Surrogate-model predictions

diamond cubic Si (Fd-3m), Sc_Si-Zn_Si complex by surrogate HSE06 (remark: shallow levels aren't counted) → depth of the 0/-1 level below the CBM 0.62 eV
CuAu-I ordered InGaAs2, Mg on the Ga site beside substitutional Be on the In sublattice, an ordered alloy by estimated HSE06 (remark: shallow levels aren't counted) → distance of the 0/-2 level below the conduction band 0.49 eV
beta-Si3N4, Sb atom occupying a Si site next to a Ti_Si substitution by ML-HSE06 (remark: shallow levels aren't counted) → E_C − ε(-1/-2) 1.68 eV
monoclinic ZrO2, C on O's site next to interstitial O by ML-estimated HSE06 (remark: shallow levels aren't counted) → +2/0 transition level relative to the CBM (downward) 1.79 eV
2H-WS2 (P63/mmc), complex of a vacancy on the W site and interstitial Fe by ML-predicted HSE06 (remark: shallow levels aren't counted) → transition level below conduction band (0/-1) 1 eV
zinc-blende CdTe, Br_Te substitution paired with an indium atom occupying a cadmium site by surrogate HSE06 (remark: shallow levels aren't counted) → distance of the +2/0 level below the conduction band 0.17 eV
hafnon, HfSiO4, Al_Hf substitutional defect paired with Cl on the O sublattice at nearest-neighbour distance by ML-HSE06 (remark: shallow levels aren't counted) → +2/+1 level below the conduction band minimum 7.04 eV
zinc-blende GaAs, nearest-neighbor pair of interstitial Mn and P replacing a Ga atom by estimated HSE06 (remark: shallow levels aren't counted) → transition level below conduction band (+3/+2) 1.33 eV
tetragonal GeO2, 1NN complex of Sb on the Ge sublattice with Se on the O sublattice by estimated HSE06 (remark: shallow levels aren't counted) → transition level below conduction band (+2/+1) 3.21 eV
rutile TiO2 (P42/mnm), S on O's site next to Sc on Ti's site by ML-estimated HSE06 (remark: shallow levels aren't counted) → E_C − ε(+1/-1) 1.78 eV
β-Ga2O3, single Sb atom replacing Ga with Zr substituting for Ga as its nearest neighbour by ML-predicted HSE06 (remark: shallow levels aren't counted) → +3/+1 level below the conduction band minimum 1.2 eV
θ-Al2O3, Hf in place of one Al atom paired with a Na atom at an interstitial site by ML-predicted HSE06 (remark: shallow levels aren't counted) → CBM-referenced depth of ε(0/-2) 0.04 eV
diamond-cubic Ge (Fd-3m), substitutional Bi on the Ge site in the first coordination shell of an interstitial Na atom by ML-HSE06 (remark: shallow levels aren't counted) → +2/0 thermodynamic level below the CBM 0.17 eV
hexagonal La2O3 (P-3m1), Li_La-Sc_La complex by ML-HSE06 (remark: shallow levels aren't counted) → transition level below conduction band (0/-2) 3.9 eV
3C-SiC, Pd replacing a C atom next to S substituting for Si by ML-HSE06 (remark: shallow levels aren't counted) → distance of the +2/+1 level below the conduction band 1.71 eV
c-In2O3, F-on-O substitution paired with Mn substituting for In at nearest-neighbour distance by ML-predicted HSE06 (remark: shallow levels aren't counted) → +2/+1 thermodynamic level below the CBM 1.64 eV
fluorite CaF2, Re occupying one Ca site directly beside N at a site normally held by F by ML-predicted HSE06 (remark: shallow levels aren't counted) → -1/-2 thermodynamic level below the CBM 1.43 eV